Estimated by a model fitted to DFT

I4/mmm NbGa3(101) on Fm-3m Rh(111) by ML-estimated r2SCAN+rVV10 => work of separation 4.29 J/m²
Rh2P(100) on top of MnIr(101) by ML-estimated r2SCAN+rVV10 => work of separation 4.6 J/m²
Ta(111) on top of TaB2(0001) by ML-estimated r2SCAN+rVV10 => work of separation 5.82 J/m²
LaSn3(110) on top of Au(110) by ML-estimated r2SCAN+rVV10 => work of separation 2.22 J/m²
Nb(111) on top of CoSi(111) by ML-estimated r2SCAN+rVV10 => work of separation 4.51 J/m²
LuRh2(111) on top of TaN(10-10) (P-62m) by ML-estimated r2SCAN+rVV10 => work of separation 4.23 J/m²
NiSi2(111) on top of ScNi2(110) by ML-estimated r2SCAN+rVV10 => work of separation 4.24 J/m²
LaSn3(100) on top of Ti3Se4(10-10) by ML-estimated r2SCAN+rVV10 => work of separation 1.33 J/m²
YRh2(110) on top of monoclinic BiVO4(010) by ML-estimated r2SCAN+rVV10 (remark: this method failed a lab check: work of separation) => work of separation 2.35 J/m²
Zn(0001) in contact with Al-terminated Ta2AlC(0001) (211 MAX type) by ML-estimated r2SCAN+rVV10 (remark: this method has passed no lab check, and failed one on pairs that react) => work of separation 1.98 J/m²
P-3m1 NiTe2(0001) on P63/m Si3N4(0001) by ML-estimated r2SCAN+rVV10 (remark: this method failed a lab check: work of separation) => work of separation 0.96 J/m²
Ti8C5(01-12) on top of bcc W(100) by ML-estimated r2SCAN+rVV10 => work of separation 6.39 J/m²
RhSi(110) on top of Ag2BaSnS4(001) by ML-estimated r2SCAN+rVV10 (remark: this method failed a lab check: work of separation) => work of separation 0.97 J/m²
V2GaC(0001) on top of ThRh3(111) by ML-estimated r2SCAN+rVV10 => work of separation 5.07 J/m²
Fm-3m Ag(111) on R-3m Cs2O(0001) by ML-estimated r2SCAN+rVV10 (remark: this method failed a lab check: work of separation) => work of separation 0.51 J/m²
P63/mmc Be(0001) on I4/mmm Gd2BiO2(001) by ML-estimated r2SCAN+rVV10 => work of separation 2.38 J/m²
Ni(001) in contact with MoC(10−10) (tungsten carbide type) by ML-estimated r2SCAN+rVV10 (remark: this method has passed no lab check, and failed one on pairs that react) => work of separation 4.93 J/m²
Na2PtO2(001) on top of LaAsTe(001) by ML-estimated r2SCAN+rVV10 => work of separation 0.54 J/m²
InSe(0001) (P-6m2) on top of SrF2(111) by ML-estimated r2SCAN+rVV10 => work of separation 0.3 J/m²
Pt(001) in contact with HfGeO4(001) (scheelite type) by ML-estimated r2SCAN+rVV10 (remark: this method failed a lab check: a work of adhesion's change between two substrates) => work of separation 0.95 J/m²
NiAl(110) on Sc-ended ScB2(0001) (aluminium diboride structure) by ML-estimated r2SCAN+rVV10 (remark: this method has passed no lab check, and failed one on pairs that react) => work of separation 3.26 J/m²
SrTl(110) on top of K3AuO(110) by ML-estimated r2SCAN+rVV10 (remark: this method failed a lab check: work of separation) => work of separation 0.86 J/m²
Pt5Se4(001) on top of hexagonal CdS(11-20) by ML-estimated r2SCAN+rVV10 (remark: this method failed a lab check: work of separation) => work of separation 0.55 J/m²
HgCdO2(11-1) on top of monoclinic Ga2O3(100) by ML-estimated r2SCAN+rVV10 => work of separation 0.75 J/m²